These calculated values have been blurred a little, so none is exact.

For B in place of Al or Ga at the interface of Al0.25Ga0.75N on GaN(0001) (0.71×10¹⁴ per cm²), we find the approximate DFT (r2SCAN) segregation energy E_seg from the GaN interior to be about 0.05 eV.
For the AlN–AlGaN (Al fraction 0.3125) heterointerface, coherently strained to (0001)-oriented GaN, the conduction band step from AlN to Al₀.₃₁₂₅Ga₀.₆₈₇₅N at the approximate HSE06 + SOC level of theory is about -0.9 eV.
Result for vacancy-assisted diffusion of substitutional Ge on Si sites in C54 titanium disilicide, approximate DFT (r2SCAN) level, Em (3D, upper bound): about 0.80 eV.
For an O–C defect pair (Oᵢ–C_Si) in beta-silicon nitride (remark: C_Si–O_i(+2) can rearrange into a lower defect; C_Si–O_i(0) can rearrange into a lower defect; C_Si–O_i can rearrange into a lower defect; the host may rearrange around C_Si–O_i(+2)), the approximate DFT (r2SCAN) (2+/0) defect level above the top of the valence band is about -0.8 eV.
Based on approximate DFT (r2SCAN), the E_bind for W_Hf[+] + Hᵢ[+] → (W_Hf–Hᵢ)[2+] (positive means attraction) for W on Hf's site next to interstitial H in monoclinic HfO2 (P21/c) is estimated at 0.2 eV.
Within approximate DFT (r2SCAN), the energy on the substitutional site in the interior of Si relative to the main interface site for the Si₀.₅Ge₀.₅/Si(110) heterostructure with an interfacial Ge or Si atom replaced by Bi (areal density 1.19 × 10¹⁴ cm⁻²) (remark: the alloy is an ordered stand-in) comes to about 0.0 eV.
For the electron barrier height shift of As_Si at the a-Ti₀.₅₀(Si,Ge)0.50/Si₀.₅Ge₀.₅ contact (sample 2, plane 4, site 1, neighbours: 1 Ge, 3 Si), approximate HSE06 + SOC yields -0.53 eV.
At the approximate DFT (r2SCAN) level, the 3D migration barrier for Mg migration by the vacancy mechanism in Pt (Fm-3m, fcc, on Pt's site, paired with a vacancy of Pt) is 1.67 eV.
[approximate r²SCAN+rVV10 with HSE06 band edges] The conduction band step from SnS₂ to YOI for the YOI/SnS₂ vdW heterojunction is 2.71 eV.
Approximate hybrid DFT (HSE06) predicts the metastable (2+/+) defect level below the bottom of the conduction band for a N–Ca defect pair (N_O–Ca_Al) in α-aluminium oxide (remark: the host may rearrange around Ca_Al–N_O(+2)) to be 5.8 eV.
Next is the LaOBr/PdS₂ vdW heterojunction (remark: this method failed a lab check: barrier for holes), where approximate r²SCAN+rVV10 with HSE06 band edges puts the valence band step from LaOBr to PdS₂ at 1.63 eV.
The E_bind for C_Al[+] + Oᵢ[2-] → (C_Al–Oᵢ)[-] (positive means attraction) for an O–C defect pair (Oᵢ–C_Al) in sapphire (aluminium oxide), according to approximate hybrid DFT (HSE06), is 3.45 eV.
The short answer is that the approximate DFT (r2SCAN) partitioning energy (bulk In₀.₂₅Ga₀.₇₅As minus bulk GaAs) for Zn in place of Ga or In at the interface of In0.25Ga0.75As on GaAs(001) (1.56×10¹⁴ per cm²) is about -0.10 eV.
Evaluating the unrelaxed W_sep for Au(110)/monolayer HfS₂ with approximate r²SCAN+rVV10 gives 1.06 J/m2.
For the GB segregation free energy for a solid solution of zirconium in palladium at a temperature of 850 K, the approximate DFT (r2SCAN) value is -0.13 eV.
This section concerns a C–Sb defect pair (Cᵢ–Sb_Si) in silicon-I, whose (0/-) defect level above the top of the valence band in approximate hybrid DFT (HSE06) is about 1.61 eV.
Approximate r²SCAN+rVV10 with HSE06 band edges predicts the conduction band step from InGaO₃ to CdZnTe₂ for P-4m2 CdZnTe2(100) [zincblende (110)] on P63/mmc InGaO3(10-12) to be 1.00 eV.
With exchange and correlation described by approximate r²SCAN+rVV10 with HSE06 band edges, the Schottky barrier height for holes for Pd(100)/monolayer WS₂ (remark: this method failed a lab check: a barrier's change between two contacts, against spectra) is 0.82 eV.
